- KRbGeSe4 (space group C2/m): ML-r2SCAN+rVV10 Pugh's ductility index (B/G) 2.03
- Gd3SbO6 (space group Cmc21): ML-DFT-r2SCAN Pugh's ductility index (B/G) 2.30
- orthorhombic Al8GaNb3 (space group Immm, orthorhombic): ML-DFT-r2SCAN Pugh's ductility index (B/G) 1.28
- monoclinic Ba2H8O8Pt (space group P2_1/c, monoclinic): ML-DFT-r2SCAN Pugh's ductility index (B/G) 2.26